Machine-learning estimates for real and hypothetical materials:

Task: estimate the ML-r2SCAN+rVV10 result for amorphous Zr44Co19Mg25H12 at 2.864 g/cm³ (remark: a learned potential made the glass).
Answer: elastic modulus 110 GPa

Task: estimate the ML-r2SCAN result for BSb₂Sc (I4̄2d).
Answer: estimated band gap Eg 0.00 eV

Task: estimate the ML-r2SCAN result for C₃Cd₃Cs₂F₃O₉Rb (P6̄m2).
Answer: mh 4.8 m₀

Task: estimate the ML-r2SCAN+rVV10 result for a film of cubic LaMg(111) on cubic CaS(100) (remark: this method failed a lab check).
Answer: ideal work of separation 0.83 J/m²

Task: estimate the ML-r2SCAN+U result for Ag₂Cu₃Na₃O₁₂Ti₄ (P1̄).
Answer: εs 19.0

Task: estimate the ML-r2SCAN result for Sc and Ce on each other's sites in CeScSe3 (Cmcm) (charge: 0).
Answer: energy cost of swapping two nearby atoms 1.90 eV

Task: estimate the ML-r2SCAN result for the (010) Fe₄Ga₆Hf₇In₇ surface (C222).
Answer: surface energy per unit area 1.25 J/m²

Q: What does ML-r2SCAN give for CCaCo₂O (Cmcm)?
A: The modulus of elasticity in shear is 77 GPa.

Task: estimate the ML-r2SCAN+U result for Cu₃F₁₀RuV (I4/m).
Answer: heat of formation -2.01 eV atom⁻¹

Task: estimate the ML-r2SCAN+U result for a neutral vacancy on the O sublattice (V_O) in Mo₃O₁₁P₂ (P1̄) (O-rich).
Answer: formation enthalpy 4.47 eV

Task: estimate the ML-r2SCAN+rVV10 with HSE06 band edges result for a Ce atom occupying a Mg lattice site (Ce_Mg) in HgMgTe₄Zn₂ (I4̄2m) (remark: further charges may be stable).
Answer: transition level ε(0/+) measured from the VBM 1.77 eV

Q: What does ML-r2SCAN give for P in Ru at 550 K?
A: The grain boundary segregation free energy is -1.42 eV.